compound & space group & case & theory & result \\
\hline
ScLaHf14C8N8 & Pm & (010) surface & ML-r2SCAN & E$_{surf}$ 1.6 J m-2 \\
Zr$_3$Si & I-4, no. 82 & neutral Zr vacancy (VZr), zirconium-rich environment & ML-r2SCAN & formation enthalpy 2.9 eV \\